Estimated by a model fitted to DFT

With ML-estimated r2SCAN+rVV10, we obtain for NbP(103) deposited on TiTe2(0001) a work of separation of 0.6 J/m².

Calculations on C2/c LaNbO4(110) on P-421m AgYTe2(001) with ML-estimated r2SCAN+rVV10 yield a work of separation of 0.6 J/m².

Calculations on TiAl(110) deposited on Pr2O2S(0001) with ML-estimated r2SCAN+rVV10 (remark: this method failed a lab check: work of separation) yield a work of separation of 1.3 J/m².

With ML-estimated r2SCAN+rVV10, we obtain for Pm-3m YbHg(111) on P63/mcm Ta5N6(0001) a work of separation of 2.8 J/m².

With ML-estimated r2SCAN+rVV10, we obtain for P6/mmm NbB2(10-11) on P63/mmc Zn(0001) a work of separation of 1.8 J/m².

With ML-estimated r2SCAN+rVV10, we obtain for LaBr3(10-10) deposited on ZrCl2(0001) a work of separation of 0.2 J/m².

With ML-estimated r2SCAN+rVV10, we obtain for a Ga(010)/CeO2(110) stack (remark: this method failed a lab check: a work of adhesion's change between two substrates) a work of separation of 1.5 J/m².

Calculations on Cu2ZnGeTe4(100) deposited on InP(100) with ML-estimated r2SCAN+rVV10 yield a work of separation of 1.8 J/m².